Estimates, from a fitted model

Columns: ML-estimated shear modulus G [GPa]; ML-estimated room-temperature thermal conductivity [W m⁻¹ K⁻¹]
Fe3Se 36.2 3.66
Pb4Ga5 18.7 11.2
Mn2.43Fe0.47Ca0.12Al1.98Si1.5Ti1.5O12 83 2.76
TiB1.9109Co0.0591 246 77
Sc2TaNbIn2O11 77 2.60
Ba4MoO7 32.4 1.17
Mn1.4Mg0.6Si0.79Sn0.2Sb0.01 61 4.33
Zr2Ti (#191) 42.2 17.7